Estimates, from a fitted model

For each compound: ML-estimated melting point [K]; ML-estimated atomic volume [Å³]; ML-estimated Debye temperature Θ_D [K]; ML-estimated room-temperature thermal conductivity [W/(cm K)]; ML-estimated enthalpy of formation [eV/atom]
PtZn₂, 1234 16.0 266 0.72 -0.46
CrAgF₂S₆, 696 19.5 227 0.0115 -0.75
KPbF3, 883 19.6 210 0.0110 -2.57
Lu26Ru8Al9, 1402 23 225 0.0214 -0.49
N₇F₅, 141 14.3 155 0.0166 -0.22
Ta4NiS8, 1661 17.5 301 0.0338 -1.15
TcNCl₄, 409 25 154 0.0194 -0.51
In4Ti3Cl12 [Cm], 618 26 166 0.0067 -1.51
RbPdCl3, 699 27 167 0.0123 -1.35
Sr₁.₉₂Eu₀.₀₈Bi₃ [Pnna, No. 52], 1200 35 149 0.0408 -0.80
Pd₃Sb₂S₂, 988 19.5 189 0.100 -0.47
NaBr₃ (sodium tribromide), 431 31 134 0.0060 -0.96
ErNd, 1404 32 167 0.103 -0.07
I₃N, 306 37 102 0.0111 0.35
ScI₃ (scandium triiodide), 1009 38 134 0.0124 -1.40
AlGdNa₃N₃O₁₂, 875 12.1 396 0.0151 -1.65